Estimated by a model fitted to DFT

ML-predicted hybrid DFT (HSE06) predicts that La incorporated on the Al sublattice paired with Sn incorporated on the Al sublattice (La_Al–Sn_Al) in w-AlN (remark: shallow levels aren't counted) has a (+2/+1) CTL above the VBM of 0.14 eV.
estimated hybrid DFT (HSE06) gives the O vacancy paired with interstitial K (V_O–K_i) in monoclinic HfO2 [P2_1/c, #14] (remark: shallow levels aren't counted) a (+3/+2) CTL above the VBM of 3.48 eV.
ML-predicted hybrid DFT (HSE06) predicts that As on N's site next to Na on Ga's site in wurtzite GaN [P63mc] (remark: shallow levels aren't counted) has a (+1/0) CTL above the VBM of 0.89 eV.
ML-estimated hybrid DFT (HSE06) predicts that N incorporated on the O sublattice paired with interstitial K (N_O–K_i) in theta-Al2O3 [C2/m, #12] (remark: shallow levels aren't counted) has a (+1/0) CTL above the VBM of 1.91 eV.
ML-estimated hybrid DFT (HSE06) predicts that P incorporated on the O sublattice paired with interstitial Na (P_O–Na_i) in β-Ga2O3 (remark: shallow levels aren't counted) has a (+5/+4) CTL above the VBM of 0.91 eV.
ML-predicted hybrid DFT (HSE06) gives C on La's site next to interstitial vanadium (V, which isn't a vacancy) in hexagonal La2O3 [P-3m1] (remark: shallow levels aren't counted) a (+2/0) CTL above the VBM of 3.51 eV.
surrogate hybrid DFT (HSE06) predicts that Se incorporated on the C sublattice paired with the C vacancy (Se_C–V_C) in 4H-SiC (remark: shallow levels aren't counted) has a (0/-1) CTL above the VBM of 3.03 eV.